Estimated by a model fitted to DFT

Calculations on a vacancy–beryllium defect pair (V$_{O}$–Be$_{Al}$) in corundum (Al$_2$O$_3$) with estimated HSE06 yield an association energy (Be$_{Al}^{-1}$ + V$_{O}^{+1}$ ⇌ (Be$_{Al}$–V$_{O}$)$^{0}$, isolated defects minus complex) of 1.09 eV.
With surrogate HSE06, we obtain for a vacancy–bismuth defect pair (V$_{Si}$–Bi$_{C}$) in 3C-SiC (F$\bar{4}$3m, cubic) an association energy (Bi$_{C}^{0}$ + V$_{Si}^{-1}$ ⇌ (Bi$_{C}$–V$_{Si}$)$^{-1}$, isolated defects minus complex) of 4.98 eV.
With ML-HSE06, we obtain for a copper–antimony defect pair (Cu$_{i}$–Sb$_{La}$) in rhombohedral AlLaO$_3$ an association energy (E$_F$ at the CBM, isolated defects minus complex) of 0.98 eV.
With surrogate HSE06, we obtain for N on Si's site next to interstitial K in zinc-blende SiGe (F-43m) (an ordered alloy) an association energy (N$_{Si}^{0}$ + K$_{i}^{+1}$ ⇌ (N$_{Si}$–K$_{i}$)$^{+1}$, isolated defects minus complex) of 0.34 eV.